Neural-network predictions for known or invented materials

According to ML-r2SCAN with HSE06 band edges, La3Te4 on AlAs(001) (remark: this method failed a lab check) has an electron injection barrier of 0.7 eV.
According to ML-r2SCAN with HSE06 band edges, VSn2/H-terminated diamond(001) (remark: this method failed a lab check) has an electron injection barrier of 4.9 eV.
According to ML-r2SCAN with HSE06 band edges, ScSb on Si(001), with segregated Ge (remark: this method failed a lab check) has an electron injection barrier of 0.2 eV.
According to ML-r2SCAN with HSE06 band edges, RhBi/Si(111), with interfacial Sn (remark: this method failed a lab check) has an electron injection barrier of 0.6 eV.
According to ML-r2SCAN with HSE06 band edges, ZrPt3/ZnO(000-1) (remark: this method failed a lab check) has an electron injection barrier of 0.5 eV.
At the ML-r2SCAN with HSE06 band edges level, Mg2Er/Si(110) (remark: this method failed a lab check; 4f levels left out) shows an electron injection barrier of 0.4 eV.
At the ML-r2SCAN with HSE06 band edges level, VIr3/Si(111) (remark: this method failed a lab check) shows an electron injection barrier of 0.7 eV.
According to ML-r2SCAN with HSE06 band edges, TiC/Si(111) (remark: this method failed a lab check) has an electron injection barrier of 0.3 eV.
According to ML-r2SCAN with HSE06 band edges, NiAs2/AlN(000-1) (remark: this method failed a lab check) has an electron injection barrier of 3.0 eV.
According to ML-r2SCAN with HSE06 band edges, Rh2Sn/β-Ga2O3(100) (remark: this method failed a lab check) has an electron injection barrier of 0.6 eV.
According to ML-r2SCAN with HSE06 band edges, ScB12/InP(001) (remark: this method failed a lab check) has an electron injection barrier of 0.1 eV.
At the ML-r2SCAN with HSE06 band edges level, AuGa on Si(001) (remark: this method failed a lab check) shows an electron injection barrier of 0.7 eV.
At the ML-r2SCAN with HSE06 band edges level, Ti3Pt/AlGaN2(000-1) (remark: this method failed a lab check) shows an electron injection barrier of 1.5 eV.
According to ML-r2SCAN with HSE06 band edges, ZrOs/β-Ga2O3(001) (remark: this method failed a lab check) has an electron injection barrier of -0.1 eV.
At the ML-r2SCAN with HSE06 band edges level, WIr3/4H-SiC(000-1) (remark: this method failed a lab check) shows an electron injection barrier of 1.0 eV.
According to ML-r2SCAN with HSE06 band edges, NbIr/GaN(000-1) (remark: this method failed a lab check) has an electron injection barrier of 0.6 eV.